# ML estimates for real and hypothetical materials (not calculations)

We ran ML-r2SCAN meta-GGA on the (104) surface of Sc4TaPt3 (P4/mmm) and found that its surface energy per unit area is 1.50 J m-2. When β-NaOH·4H₂O is calculated with ML-r²SCAN+rVV10, the predicted electronic band gap is 5.25 eV. When glassy Mg₀.₆₃Sn₀.₂₈Al₀.₀₉O₁.₃₂₅ is calculated with ML-r2SCAN meta-GGA (remark: a learned potential made the glass), the zero-frequency dielectric constant is 11.9. When the Znᵢ defect in tetragonal HfO₈Zr₃ (I-42m) is calculated with an ML model of the study of a defect (r²SCAN, against HSE06's band edges) (remark: further charges may be stable), the defect formation energy for a midgap Fermi level, minimized over the allowed atomic chemical potentials is 1.94 eV. We ran ML-r2SCAN meta-GGA on (Tm,In)Ox-inserted amorphous SiO₂/HfO₂ (inserted cations: 75% Tm, 25% In) (remark: a learned potential made the glass; this method failed a lab check; the HfO2 is largely crystalline) and found that its shift in threshold voltage is -0.201 V. We ran ML-HSE06 hybrid DFT on triclinic C₃₀H₃₄N₈O₈ (P-1) and found that its predicted electronic band gap is 3.18 eV. We ran an ML model of a dielectric-dependent hybrid with spin–orbit coupling on the junction between β-Ga₂O₃ and β-AlGaO₃ on β-Al₀.₇₅In₀.₂₅GaO₃(010) (remark: this method failed a lab check) and found that its valence band lineup (β-Ga₂O₃ measured from β-AlGaO₃) is 0.00 eV. We ran ML-G0W0 with spin-orbit coupling on orthorhombic As₃LiSSnTe₆ (I2₁2₁2₁) and found that its predicted electronic band gap is 0.65 eV. We ran ML-r2SCAN meta-GGA on orthorhombic GeLa₂Pd₂ (Immm) and found that its predicted electronic band gap is 0.00 eV. When a (001) slab of orthorhombic Ni₃Rh (Pmma) is calculated with ML-r2SCAN meta-GGA, the surface energy per unit area is 2.26 J m-2. When triclinic Ba₇CaNb₄O₂₄V₄ (P-1) is calculated with ML-r²SCAN and HSE06, the high-frequency dielectric constant ε∞ is 5.23. When a (100) slab of tetragonal Cd₇Cu₁₆FeO₃₂ (I-4) is calculated with ML-RPBE, the adsorption energy of atomic carbon at the GGA-RPBE level is 2.63 eV.